Machine-learning estimates, not calculations

According to ML-predicted r2SCAN, nickel hopping via vacancies in SiC [P63mc] (4H, on C's site, paired with a vacancy of C, charge -2) has a long-range migration barrier of 4.07 eV.

According to estimated r2SCAN, the +3 state of Au_int in ZnO [P63mc] (wurtzite) has a migration barrier of 1.24 eV.

According to surrogate HSE06, interstitial Au atoms [+1] in BAs (zinc-blende) has a migration barrier of 1.12 eV.

At the ML-predicted r2SCAN level, the +3 state of interstitial Cr in GeO2 [P42/mnm] (rutile) shows a diffusion barrier of 1.62 eV.

At the estimated r2SCAN level, Pt_i [+2] in ZnTe [F-43m] (zinc-blende) shows a rate-limiting migration barrier of 0.84 eV.

According to estimated HSE06, Sb_int^-1 in GaP [F-43m] (zinc-blende) has an energy barrier for diffusion (excluding formation) of 1.04 eV.

At the ML-estimated r2SCAN level, the Al_Si–V_Si complex in NiSi (orthorhombic) shows an energy barrier for diffusion (excluding formation) of 1.61 eV.

According to ML-estimated HSE06, interstitial Ag, q = 0 in silicon has a migration enthalpy of 0.42 eV.